Surrogate-model predictions for real and hypothetical materials (not simulated directly)

Q: What does ML-r2SCAN+rVV10 give for Si0.68Bi0.13Sr0.1Al0.09O1.79 glass (remark: a learned potential made the glass)?
A: The ΔE_f is -2.87 eV/atom.

Q: What does ML-HSE give for nitrogen replacing tellurium (N_Te) in Cd2ZnTe2Se (No. 36) (remark: further charges may be stable)?
A: The transition level ε(-1/0) measured from the VBM is 0.04 eV.

Task: estimate the ML-GGA-PBEsol result for YPa3N6 (No. 206).
Answer: modulus of elasticity in shear 69 GPa

Q: What does ML-r²SCAN give for Li2MgHfNb2Mo3O18 (No. 1)?
A: The electronic dielectric constant is 4.57.